# Output of a DFT surrogate for possibly hypothetical materials (not first-principles results)

Q: What does ML-DFT (r2SCAN) give for Ir4 Sr9 Zn3 Zr4 [No. 162]?
A: The ΔH$_{f}$ (incl. SOC) is -0.3 eV/atom.

Q: What does ML-DFT (r2SCAN) give for Nb2Ag2B2Pd3Pt7 [P4/mmm]?
A: The solar absorptivity of the opaque material is 37 %.